Estimates, from a fitted model

# ML-estimated static relative permittivity
C4 O4 Se1 | 3.8
I-43m Na3TaO4 | 10
Ag0.8Cs0.2Cl | 8
Co3 Cs2 Se2 | 9
Ba2 Nb1 Se6 Sm1 | 30
S0.9O0.1 | 5.6
Zn2Mn(PSe4)2 | 10
Ag1 Gd1 O8 S1 W1 | 12
EuCd1.8Be0.2P2 | 19
Fe0.32Cu0.68Al2O4 | 10
Ba2 Br7 Er3 O21 Se3 | 8
Nb2 O7 Sn1 | 32
AgC4O3N3H6Se | 5.4
Ca2.43La1.57Bi3 | 23
Co1 Mn1 O6 Pr2 | 18
Al2 Er2 O13 Sr5 Zr1 | 17
La1 Lu1 S3 (P-3m1) | 20
La2 Ni1 O6 Se1 | 17
Cl1 Li5 O6 | 8
La1 O4 Sb1 | 15
H2ZrCr3O12 | 9
Nd1 O6 P1 Ti1 | 18
CsI0.4Br0.6 | 6.4
O5 S1 W1 | 13
CoNi0.4Al1.6O4 | 9
Cl8 Li3 Nb1 | 8
Ti0.25Si0.2Mn0.05Hf0.25Sn0.25O2 | 19
LiMg0.91Zn0.09PO4 | 7.2
Eu1 Fe1 O4 Sr1 | 22
Te0.3O0.7 | 16
Li3SbB0.0572Si0.0018Te4.089 | 13
Ba2 Cu1 Hf2 O7 | 19